Machine-learning estimates for known or invented materials (not simulated directly)

| crystal | symmetry | case | method | remark | formation energy with Fermi level in mid gap [eV] |
|---|---|---|---|---|---|
| Mg4ZrN4 | P-1 | point defect Mg(i), under the most favorable growth conditions for the defect | ML-r2SCAN with HSE06 band edges | further charges may be stable | 0.79 |